Estimates for ideal, clean interfaces

{"compound": "Pna21 ZnGeN2(100) on P42/nmc HfO2(101)", "method": "ML-r2SCAN+rVV10", "work of separation per unit area [J/m2]": 1.9}
{"compound": "orthorhombic Cu₃Sn(100)/trigonal Ta₂C(0001) interface", "method": "ML-r2SCAN+rVV10", "work of separation per unit area [J/m2]": 3.8}
{"compound": "hexagonal TaB₂(101̄2)/cubic LaRu₂(100) interface", "method": "ML-r2SCAN+rVV10", "work of separation per unit area [J/m2]": 4.1}
{"compound": "rhombohedral SrUO₄(011̄2)/orthorhombic Bi₂O₂S(110) interface", "method": "ML-r2SCAN+rVV10", "work of separation per unit area [J/m2]": 0.5}
{"compound": "cubic TmIn₃(111)/cubic CoSi₂(111) interface", "method": "ML-r2SCAN+rVV10", "work of separation per unit area [J/m2]": 2.3}
{"compound": "orthorhombic Y₄C₅(110)/orthorhombic K₂PtS₂(001) interface", "method": "ML-r2SCAN+rVV10", "remark": "this method failed a lab check: work of separation", "work of separation per unit area [J/m2]": 1}
{"compound": "I4/m Nb4N5(001) on I4/mcm W5Si3(100)", "method": "ML-r2SCAN+rVV10", "work of separation per unit area [J/m2]": 2.5}
{"compound": "tetragonal Mo₅Ge₃(110)/cubic NbC(100) interface", "method": "ML-r2SCAN+rVV10", "work of separation per unit area [J/m2]": 2.6}
{"compound": "orthorhombic Ti₃B₄(001)/cubic Rh(111) interface", "method": "ML-r2SCAN+rVV10", "work of separation per unit area [J/m2]": 5}
{"compound": "cubic Na(110)/cubic MgCu₂(100) interface", "method": "ML-r2SCAN+rVV10", "work of separation per unit area [J/m2]": 1.3}
{"compound": "Cr(110)/Ti₂N(110) (anti-rutile structure) interface", "method": "ML-r2SCAN+rVV10", "remark": "this method has passed no lab check, and failed one on pairs that react", "interface separation energy [J/m2]": 3.3}
{"compound": "cubic NbIr₃(110)/cubic K₂Te(111) interface", "method": "ML-r2SCAN+rVV10", "remark": "this method failed a lab check: work of separation", "work of separation per unit area [J/m2]": 1.4}
{"compound": "Fd-3m LuIr2(110) on P-62m TaN(11-20)", "method": "ML-r2SCAN+rVV10", "work of separation per unit area [J/m2]": 3}
{"compound": "hexagonal WC(101̄0)/orthorhombic Li₃PO₄(101) interface", "method": "ML-r2SCAN+rVV10", "remark": "this method failed a lab check: work of separation", "work of separation per unit area [J/m2]": 0.7}
{"compound": "tetragonal Gd₂BiO₂(103)/hexagonal NbSe₂(0001) interface", "method": "ML-r2SCAN+rVV10", "work of separation per unit area [J/m2]": 1}
{"compound": "cubic ScAs(100)/hexagonal Ti(101̄0) interface", "method": "ML-r2SCAN+rVV10", "work of separation per unit area [J/m2]": 2.6}